{"compound": "Cd2CaO3", "space_group": "R-3m", "system": "migration of the Cd interstitial, ion charge: 2, path: the easiest", "method": "ML-r²SCAN on a learned potential's paths", "barrier height for migration [eV]": 0.3}
{"compound": "BaPdSe", "space_group": "P213", "system": "Ba migration by the vacancy mechanism, charge: 2, path: the easiest", "method": "ML-r²SCAN+rVV10 on a learned potential's paths", "barrier height for migration [eV]": 1.1}